Estimates, from a fitted model

Columns: ML-estimated total thermal conductivity [W/(m K)]; ML-estimated highest optical phonon frequency [cm-1]
Ba4Ti3Se10, 0.356 296
Te1.9AgIn0.96S0.1, 0.99 236
SrGe2Pb2, 10.9 175
Tm2Yb2Lu2Si6O21, 4.39 1071
ZnInAgTe2S, 0.69 305
KRb6ClO7, 0.66 760
ZnSiP1.87As0.13, 14.9 501
Ba0.44Sr7.567Ge2.043Bi7.949Se24, 0.445 218
Ag3CdLiSb2, 16.6 239
Cu3NbS2.95Se1.05, 2.97 424
Ag3Bi2I6H3, 0.356 1049
K2Ba, 17.5 121
Yb0.97Sc1.03Si2O7, 4.96 1084
LiMnBi, 4.00 291
Pr2GeS5, 1.36 403
Zn2MoP12, 6.0 515
PtP3, 23.0 522
La0.5Y0.5Cu2, 21.0 199
Cd0.83Sr0.17F2, 1.57 398
Mg2Ge0.85Si0.15, 4.01 274
MnCr2Se4, 2.90 283
MnV4S8, 2.79 415
Cd0.96Be0.04Te, 2.80 272
K2La3TcCl15, 0.72 328
YAgSO, 2.00 501
CaSeO3, 2.17 806
HfPAu, 9.5 338
TaSe5, 8.1 291
YbTeBr, 1.27 166
Sc0.6Yb1.4Si2O7, 3.93 1058
Zn0.6Mg0.4Se, 3.94 314
Sb3.5As0.5, 8.7 167